formula & space group & method & result \\
\hline
Al6 Ca1 Y5 & Immm & ML-r2SCAN & elastic constant C13 31 GPa \\
Ba2Ag3InSn4 & P-4m2 & ML-r2SCAN & reflectivity for light of wavelength 633 nm 50 % \\
Ga1 Mg3 Zn2 & P4/mmm & ML-r2SCAN & volume-normalized absorption cross section of a small nanosphere in water (400–700 nm) 10 μm²/μm³ \\
Zr3InH2 & P4/mmm & ML-r2SCAN & density of states at the Fermi level 0.55 per eV per atom \\
Li2AlB2 & R-3m & ML-r²SCAN+rVV10 & λ × ρ_0 15 ×10⁻¹⁶ Ω m² \\
Ca3RhAl3 & C2/m & ML-r2SCAN & cohesive energy 3.6 eV/atom \\
Hf3V7Ga6O3 & P63/mmc & ML-r2SCAN & reflectivity for light of wavelength 650 nm 53 % \\
In7 Rh2 Zr1 & I4/mmm & ML-r2SCAN & elastic constant C44 43 GPa \\